Formula	Space group	System	Method	Remark	Result
Si3Ge(112) (P-4m2) [diamond structure (110)] on a LaAlO3(100) (Pm-3m) substrate	-	-	ML-r²SCAN+rVV10 with HSE06 band edges	-	VBO (Si3Ge − LaAlO3) 3.84 eV
InZrSi4	Cmmm	-	ML-DFT (PBEsol)	-	formation energy -0.19 eV atom⁻¹
amorphous Hf0.69Ti0.16Si0.15O2	-	-	ML-DFT (r2SCAN)	a learned potential made the glass	total dielectric constant (electronic + ionic) 16.9
ordered Hf0.25Zr0.5Ti0.25Pt	Pmm2	-	ML-DFT (r2SCAN)	-	predicted band gap 0.00 eV
Zn2AuCa	Fm-3m	(331) face	ML-DFT (r2SCAN)	-	vacuum work function 3.05 eV
Ca4MgO5	Fmm2	neutral O vacancy, O-rich	ML-r²SCAN+U	-	E_f 7.09 eV
amorphous Ti40Si39Fe21 oxynitride with 34% N	-	-	an ML model of a learned potential	-	density 3.66 g cm⁻³
ordered BaZr0.25Ti0.75Sb2	P3m1	-	ML-r²SCAN+rVV10	-	Drude plasma frequency 1.88 eV
Y5AgSn3	P63/mcm	(10-12) surface	ML-RPBE	-	CO adsorption energy (RPBE) -1.81 eV
La2MoC2	Im-3m	(310) surface	ML-DFT (r2SCAN)	-	E_ads(C) from r2SCAN 1.38 eV
GaLi3Cs2S4	Ibam	(010) face	ML-DFT (r2SCAN)	-	ionization potential (IP) 3.33 eV
HfRh3 on GaAs(110)	-	-	ML-r²SCAN with HSE06 band edges	this method failed a lab check	n-SBH 0.58 eV